formula; symmetry; case; method; lattice thermal conductivity κ_l in the c direction [W/(m K)]
CaAgP; P63/mmc, hexagonal; at 300 K; ML-r2SCAN meta-GGA; 1.5